Estimates from a network trained on simulations for materials that may not exist:

BiZrGe2O8 (I-4m2) by ML-r²SCAN → formation energy -2.03 eV/atom
Zr₂Cu/AlN (0001) by ML-r²SCAN with HSE06 band edges (remark: this method failed a lab check) → E_c − E_F at the interface 2.87 eV
Be2Al2TlHgSe6 (P21/c) by ML-r²SCAN and r²SCAN+rVV10 → low-frequency dielectric constant 13.5
nitrogen in copper at 850 K by ML-r²SCAN → Gibbs free energy of grain boundary segregation -0.57 eV
SrSnO3/CaZr0.75Hf0.25O3 on NdScO3(001) by an ML model of a dielectric-dependent hybrid+SOC (remark: this method failed a lab check) → valence-band offset (SrSnO₃ minus CaZr₀.₇₅Hf₀.₂₅O₃) -0.26 eV
K2InGaO4 (I-4), (211) surface by ML-r²SCAN → valence band maximum below the vacuum level 4.13 eV
Sc₂Ti₂Mn₂CuO₁₀ (P1̄) by ML-r²SCAN+U (remark: without LO-TO splitting) → highest optical phonon frequency at Γ 723 1/cm
amorphous Si₀.₄₄Ba₀.₂₉Al₀.₂₇O₁.₅₇₅ by ML-r²SCAN+rVV10 (remark: a learned potential made the glass) → mass density 3.56 g/cm^3
La3Ge (R3m) by ML-r²SCAN → α_V/3 at 300 K 11.4 ppm/°C
In₀.₃₁₂₅Ga₀.₆₈₇₅As₀.₄₃₇₅P₀.₅₆₂₅/AlAs₁₋ₓSbₓ (x = 0.375) interface on GaAs(001) by ML-HSE06+SOC (remark: this method failed a lab check) → conduction-band offset (AlAs₀.₆₂₅Sb₀.₃₇₅ minus In₀.₃₁₂₅Ga₀.₆₈₇₅As₀.₄₃₇₅P₀.₅₆₂₅) 0.02 eV
CuAl₂/ZnO (0001) by ML-r²SCAN → interfacial energy σ -3.90 J/m2
TlInOF₂ (Pnma) by ML-r²SCAN+rVV10 → rigidity modulus 28.1 GPa
amorphous Si₀.₈₁Al₀.₁₂Sr₀.₀₇OxNy (N/(N+O) = 0.2) by ML-r²SCAN+rVV10 (remark: a learned potential made the glass) → Young modulus 97 GPa
monolayer GaTe on Ag(111) by ML-r²SCAN+rVV10 with HSE06 band edges (remark: this method failed a lab check) → E_c − E_F at the interface 0.42 eV
In₀.₄₃₇₅Al₀.₅₆₂₅As₀.₄₃₇₅P₀.₅₆₂₅/In₀.₆₈₇₅Ga₀.₃₁₂₅As₀.₁₈₇₅P₀.₈₁₂₅ interface on InP(001) by ML-HSE06+SOC (remark: this method failed a lab check) → conduction-band offset (In₀.₆₈₇₅Ga₀.₃₁₂₅As₀.₁₈₇₅P₀.₈₁₂₅ minus In₀.₄₃₇₅Al₀.₅₆₂₅As₀.₄₃₇₅P₀.₅₆₂₅) -0.43 eV
HgSn₂I₄ (R3̄m) by ML-r²SCAN+rVV10 (remark: without LO-TO splitting) → highest optical phonon frequency at Γ 138 1/cm
two-layer Cr₃O₄ slab by ML-r²SCAN+rVV10 (remark: this method failed a lab check) → interlayer separation energy 0.393 J/m2
HgZn₃(101̄2) (P6₃/mmc) by ML-r²SCAN → γ_surf 0.50 J/m2
Sc₂Ti₄Te₈Rh₅W₃(111) (I4/mmm) by ML-RPBE → energy of adsorption of OH (GGA-RPBE) -1.20 eV
Sn in Co at 800 K by ML-r²SCAN → Gibbs free energy of grain boundary segregation -0.64 eV
Al₀.₉Sc₀.₁O₁.₅/InAs insulator-semiconductor interface by ML-r²SCAN with hybrid band edges (remark: a learned potential made the glass; this method failed a lab check) → electron barrier height 3.65 eV
Rh (001)/MgO (110) by ML-r²SCAN+rVV10 (remark: this method failed a lab check) → work of separation (WoS) 2.22 J/m2
SrCa₂As₂ (P3̄m1) by ML-r²SCAN → predicted E_g 1.93 eV
TiSe₂/single-layer SnO by ML-r²SCAN+rVV10 with HSE06 band edges (remark: this method failed a lab check) → E_c − E_F at the interface 3.02 eV
SrCdS₂(101̄4) (R3̄m) by ML-r²SCAN+rVV10 → valence band maximum below the vacuum level 4.97 eV
Cs₂ScTlS₃ (P1) by ML-r²SCAN+rVV10 → isotopically pure average lattice thermal conductivity at 300 K (r2SCAN, BTE) 0.40 W/(m·K)
amorphous Ti81La19 oxide by ML-r²SCAN (remark: a learned potential made the glass) → static relative permittivity ε_r 30.2
Ru (0001)/single-layer SnS by ML-r²SCAN+rVV10 with HSE06 band edges (remark: this method failed a lab check) → E_c − E_F at the interface 0.82 eV
DyTiTcBMo(011̄2) (P3̄m1) by an ML model of the study of adsorption in HSE06 (starting from r²SCAN's structures) → ΔE_C* (HSE06) 0.92 eV
K3Bi3TiS8 (R-3m), N on S's site, in the growth that favours it most by ML-r²SCAN with HSE06 band edges (remark: further charges may be stable) → formation energy (E_F = E_g/2) 2.44 eV
PdCuZn (I4mm), Cu migration by the vacancy mechanism, path: the easiest by ML-r²SCAN on a learned potential's paths → diffusion energy barrier 0.81 eV
Pd₃Sn/InP (110) by ML-r²SCAN → interfacial energy σ 0.42 J/m2